Surrogate-model predictions for materials that may not exist (not simulated directly).

- intermetallic Ta13Au3 in Amm2: ML-r²SCAN maximum ρλ over the transport axes 16.9 ×10⁻¹⁶ Ω m²
- Al2Si4RhAg in Amm2: ML-r²SCAN maximum ρλ over the transport axes 48.6 ×10⁻¹⁶ Ω m²
- Cu9GaCd2 in P4/mmm: ML-r²SCAN maximum ρλ over the transport axes 8.9 ×10⁻¹⁶ Ω m²
- intermetallic Ti4MgCr3 in R-3m: ML-r²SCAN maximum ρλ over the transport axes 31.4 ×10⁻¹⁶ Ω m²
- intermetallic V12Zn3Ga in Pmmm: ML-r²SCAN maximum ρλ over the transport axes 27.3 ×10⁻¹⁶ Ω m²
- Sr10Ge3Se7 in C2/m: ML-r²SCAN+rVV10 maximum ρλ over the transport axes 587 ×10⁻¹⁶ Ω m²
- Ti5GaN4 in I4/m: ML-r²SCAN maximum ρλ over the transport axes 19.3 ×10⁻¹⁶ Ω m²
- Ag3S4 (silver sulfide) in C2/m: ML-r²SCAN maximum ρλ over the transport axes 102 ×10⁻¹⁶ Ω m²
- Sr5ZrSn3 in Imma: ML-r²SCAN maximum ρλ over the transport axes 302 ×10⁻¹⁶ Ω m²
- intermetallic Y3Ir8Zn in R3m: ML-r²SCAN maximum ρλ over the transport axes 17.8 ×10⁻¹⁶ Ω m²
- TiRu3Si2 (titanium ruthenium silicide) in P4/mmm: ML-r²SCAN maximum ρλ over the transport axes 54 ×10⁻¹⁶ Ω m²
- LiAuSn2Se4 (lithium gold tin selenide) in Fmm2: ML-r²SCAN+rVV10 maximum ρλ over the transport axes 237 ×10⁻¹⁶ Ω m²
- intermetallic Fe3Cu3Pt5Rh in I4/mmm: ML-r²SCAN maximum ρλ over the transport axes 17.1 ×10⁻¹⁶ Ω m²
- Ba3Ga2GeSi in Imm2: ML-r²SCAN maximum ρλ over the transport axes 315 ×10⁻¹⁶ Ω m²
- YIr6Si4 (yttrium iridium silicide) in P2: ML-r²SCAN maximum ρλ over the transport axes 49.2 ×10⁻¹⁶ Ω m²
- Ca2Sc8In3GeTe2Pd6 in C2/m: ML-r²SCAN maximum ρλ over the transport axes 72 ×10⁻¹⁶ Ω m²
- CaVInFeW in P1: ML-r²SCAN maximum ρλ over the transport axes 64 ×10⁻¹⁶ Ω m²
- In3AgAl in Cmcm: ML-r²SCAN maximum ρλ over the transport axes 16.3 ×10⁻¹⁶ Ω m²
- Y3HfFe9B4C in P4/mmm: ML-r²SCAN maximum ρλ over the transport axes 38.4 ×10⁻¹⁶ Ω m²
- intermetallic Pr2Ni2Cd in I4/mmm: ML-r²SCAN maximum ρλ over the transport axes 20.0 ×10⁻¹⁶ Ω m²
- Sr4La5C18 (strontium lanthanum carbide) in C2/c: ML-r²SCAN maximum ρλ over the transport axes 38.2 ×10⁻¹⁶ Ω m²
- PdCa2Mg2 in P21/m: ML-r²SCAN maximum ρλ over the transport axes 21.0 ×10⁻¹⁶ Ω m²
- Y3Ge4Si2 in C2/m: ML-r²SCAN maximum ρλ over the transport axes 25.8 ×10⁻¹⁶ Ω m²
- MgGaCo2Ir5Au2 in I4/mmm: ML-r²SCAN maximum ρλ over the transport axes 39.6 ×10⁻¹⁶ Ω m²
- Y3Ga3In in C2/m: ML-r²SCAN maximum ρλ over the transport axes 44.7 ×10⁻¹⁶ Ω m²
- intermetallic Zr4FeIr in I422: ML-r²SCAN maximum ρλ over the transport axes 23.6 ×10⁻¹⁶ Ω m²
- intermetallic BaCa3Mg8 in C2/m: ML-r²SCAN maximum ρλ over the transport axes 22.4 ×10⁻¹⁶ Ω m²
- YPdAs2 (yttrium palladium arsenide) in Cmcm: ML-r²SCAN maximum ρλ over the transport axes 40.2 ×10⁻¹⁶ Ω m²
- Ti4GaC2Bi in P-6m2: ML-r²SCAN maximum ρλ over the transport axes 64 ×10⁻¹⁶ Ω m²
- Sc5Bi2P (scandium bismuth phosphide) in Pnma: ML-r²SCAN maximum ρλ over the transport axes 63 ×10⁻¹⁶ Ω m²
- Bi5HgP (bismuth mercury phosphide) in P4/mmm: ML-r²SCAN maximum ρλ over the transport axes 18.2 ×10⁻¹⁶ Ω m²
- intermetallic MgFe2Be9 in P6/mmm: ML-r²SCAN maximum ρλ over the transport axes 35.1 ×10⁻¹⁶ Ω m²